# Properties predicted by machine learning for known or invented materials (not simulated directly)

When Ru6GeC4 in No. 63 is calculated with ML-DFT (r2SCAN), the plasma frequency is 3.07 eV.